Surrogate-model predictions

ML-predicted r2SCAN+rVV10 run on Fm-3m ZrN(100) on a P213 RuSi(110) substrate (remark: this method failed a lab check: work of separation) finished: ideal work of separation (W_sep) = 2.7 J/m²
ML-predicted r2SCAN+rVV10 run on I4/mmm In(110) on P4/nmm LaCuOSe(100) (remark: this method failed a lab check: work of separation) finished: ideal work of separation (W_sep) = 0.7 J/m²
ML-predicted r2SCAN+rVV10 run on P-3m1 Ta2C(10-10) on P21/c Ba2Bi2O5(100) (remark: this method failed a lab check: work of separation) finished: ideal work of separation (W_sep) = 2.2 J/m²
ML-predicted r2SCAN+rVV10 run on I-42d CuGaSe2(101) on a F-43m BeTe(110) substrate finished: ideal work of separation (W_sep) = 0.3 J/m²
ML-predicted r2SCAN+rVV10 run on Ba(110) coating on ZrSi(210) (FeB type) (remark: this method has passed no lab check, and failed one on pairs that react) finished: separation work = 1.5 J/m²
ML-predicted r2SCAN+rVV10 run on NiAl(110) coating on N-terminated Ti3AlN(111) (antiperovskite type) (remark: this method has passed no lab check, and failed one on pairs that react) finished: separation work = 2.8 J/m²
ML-predicted r2SCAN+rVV10 run on R-3m LiPb(11-20) on a P-1 HfZrO4(001) [baddeleyite (001)] substrate (remark: this method failed a lab check: work of separation) finished: ideal work of separation (W_sep) = 1.2 J/m²
ML-predicted r2SCAN+rVV10 run on Pnma Co2Si(001) on an I41md NbP(101) substrate finished: ideal work of separation (W_sep) = 3.4 J/m²
ML-predicted r2SCAN+rVV10 run on Cmcm Zr3AlN(001) on a Pm-3m CsBr(110) substrate (remark: this method failed a lab check: work of separation) finished: ideal work of separation (W_sep) = 0.8 J/m²
ML-predicted r2SCAN+rVV10 run on P6/mmm NbAu2(10-10) on a Fm-3m SrTe(100) substrate (remark: this method failed a lab check: work of separation) finished: ideal work of separation (W_sep) = 1.7 J/m²
ML-predicted r2SCAN+rVV10 run on R-3m CdCN2(01-12) on P4/nmm Bi2OS2(001) finished: ideal work of separation (W_sep) = 0.4 J/m²
ML-predicted r2SCAN+rVV10 run on P63/mmc Hf(10-10) on P63/mmc Ti2AlC(0001) finished: ideal work of separation (W_sep) = 3.9 J/m²
ML-predicted r2SCAN+rVV10 run on Fm-3m Pt(111) on a P63/mmc Ti(0001) substrate finished: ideal work of separation (W_sep) = 6.5 J/m²
ML-predicted r2SCAN+rVV10 run on Fddd TiGe2(111) on an I4/mcm CuAl2(101) substrate finished: ideal work of separation (W_sep) = 2.3 J/m²
ML-predicted r2SCAN+rVV10 run on CuAu(101) coating on Zr-terminated SrZrO3(101) (orthorhombic perovskite type) (remark: this method failed a lab check: a work of adhesion's change between two substrates) finished: separation work = 0.9 J/m²
ML-predicted r2SCAN+rVV10 run on Cmcm Pd3S(111) on a P63/mmc Hf(0001) substrate finished: ideal work of separation (W_sep) = 4.4 J/m²
ML-predicted r2SCAN+rVV10 run on Fm-3m Li2O(111) on a Pnma SrIn2O4(100) substrate finished: ideal work of separation (W_sep) = 1.6 J/m²
ML-predicted r2SCAN+rVV10 run on I4/mmm Th2N2Te(103) on a P-4m2 AlInAs2(112) [zincblende (110)] substrate finished: ideal work of separation (W_sep) = 0.8 J/m²
ML-predicted r2SCAN+rVV10 run on CuAu(101) on W5Si3(101) (W5Si3 structure) (remark: this method has passed no lab check, and failed one on pairs that react) finished: separation work = 3.2 J/m²
ML-predicted r2SCAN+rVV10 run on Pm-3m ZrRh3(111) on a R-3 ZnPtF6(01-12) substrate (remark: this method failed a lab check: work of separation) finished: ideal work of separation (W_sep) = 1.6 J/m²
ML-predicted r2SCAN+rVV10 run on P4/nmm BiOCl(001) on P-43m Cu3TaSe4(100) finished: ideal work of separation (W_sep) = 0.5 J/m²
ML-predicted r2SCAN+rVV10 run on P-6m2 WC(10-10) on a Pm-3n V3Si(110) substrate finished: ideal work of separation (W_sep) = 5.5 J/m²
ML-predicted r2SCAN+rVV10 run on Pa-3 CuS2(110) on Fm-3m Co2MnSi(110) finished: ideal work of separation (W_sep) = 2.5 J/m²
ML-predicted r2SCAN+rVV10 run on I-43m Pd16S7(110) on a Pnnm Pd2B(010) substrate finished: ideal work of separation (W_sep) = 3.3 J/m²
ML-predicted r2SCAN+rVV10 run on C2/m Ni3Sn4(001) on Pm-3m CsCl(110) (remark: this method failed a lab check: work of separation) finished: ideal work of separation (W_sep) = 0.4 J/m²
ML-predicted r2SCAN+rVV10 run on I-42d CuInSe2(103) on a F-43m CdS(110) substrate finished: ideal work of separation (W_sep) = 0.6 J/m²
ML-predicted r2SCAN+rVV10 run on Fm-3m Pt(110) on an I4/mmm K2MgH4(001) substrate (remark: this method failed a lab check: work of separation) finished: ideal work of separation (W_sep) = 2 J/m²
ML-predicted r2SCAN+rVV10 run on P6/mmm NbB2(11-20) on a Pm-3m TmIn3(111) substrate finished: ideal work of separation (W_sep) = 2.8 J/m²
ML-predicted r2SCAN+rVV10 run on Fm-3m NaCl(100) on a F-43m InAs(100) substrate finished: ideal work of separation (W_sep) = 0.2 J/m²
ML-predicted r2SCAN+rVV10 run on P21/m TaSe3(001) on a Fm-3m LaSb(100) substrate finished: ideal work of separation (W_sep) = 0.7 J/m²
ML-predicted r2SCAN+rVV10 run on Pbcn Mo2C(010) on I4/mmm Y2BiO2(001) finished: ideal work of separation (W_sep) = 2.7 J/m²
ML-predicted r2SCAN+rVV10 run on I4/mmm VNi3(101) on P-62m Pd2Si(10-10) finished: ideal work of separation (W_sep) = 4.5 J/m²